Estimates, from a fitted model

Columns: ML-estimated band-gap energy [eV]; ML-estimated formation enthalpy per atom [eV atom⁻¹]; ML-estimated bulk modulus [GPa]; ML-estimated point of fusion [kelvin]
beryllium zinc oxide (Be<sub>0.45</sub>Zn<sub>0.55</sub>O) | 4.93 -2.39 170 1933
Sb2Te2.42Se0.58 | 0.32 -0.16 39 866
Se0.8S0.2 | 1.96 0.00 14 470
lanthanum yttrium hydride (La<sub>0.73</sub>Y<sub>0.27</sub>H<sub>3</sub>) | 2.10 -0.61 70 1304
RbFeO<sub>1.96</sub>S<sub>0.04</sub> | 2.82 -1.79 59 1442
ZnSiSb<sub>2</sub> | 1.18 -0.06 59 944
PrHo2.25Tm0.75S6 | 2.07 -2.34 79 1874
lutetium scandium oxide (Lu<sub>1.88</sub>Sc<sub>0.12</sub>O<sub>3</sub>) | 5.68 -3.90 160 2631